Estimated by a model fitted to DFT

Task: estimate the ML-r²SCAN+rVV10 result for an antifluorite Rh₂P(111)/orthorhombic BaI₂(001) junction (remark: this method failed a lab check: work of separation).
Answer: work of separation per unit area 0.72 J m-2

Task: estimate the ML-r²SCAN+rVV10 result for Fm-3m Co2FeAl(110) on Pnma TiB(101).
Answer: work of separation per unit area 4.02 J m-2